Surrogate-model predictions for materials that may not exist.

When K2MgSiTe4 (I-42m, no. 121) is calculated with ML-r2SCAN+rVV10, the G is 13 GPa.

When VXeF6 (P2_1/c, no. 14) is calculated with ML-r2SCAN+rVV10, the G is 9 GPa.

We ran ML-r²SCAN on ScPt3Ga2 (P63/mmc) and found that its G is 63 GPa.

When Ba4Sc5SiSbO12 (I-4) is calculated with ML-r²SCAN, the G is 39 GPa.